Values estimated by a neural network (not calculations).

Ba3ScUGaO9 (R-3m); ML-r²SCAN shifted to the HSE06 gap; direct absorption edge (α = 10 μm⁻¹) 4.93 eV
DyFeTaV5O18 (P1); ML-r²SCAN (remark: 4f moments left out); highest magnetic moment on any atom 4.0 μB
cubic GaAs(110) with an orthorhombic SrHfO3(010) overlayer; ML-r²SCAN+rVV10; dipole potential step across the interface -1.20 eV
Au2ZrGe (P4/mmm); ML-r²SCAN; imaginary dielectric function ε2 (interband only) at 0.75 eV 38.7
K3V2In5Pb3Cl24 (C2/c); ML-r²SCAN+rVV10; E_coh (SOC) 3.20 eV per atom
Na2Ga2HgRuSe5 (Cm); ML-r²SCAN+rVV10; volumetric mass density 5.67 g/cm3
PbSbO3 (R-3); ML-r²SCAN; ab-plane effective electron mass 0.97 m_0
hexagonal Re(0001) with a rhombohedral Ni3Se2(01-12) overlayer; ML-r²SCAN+rVV10; contact potential -0.28 eV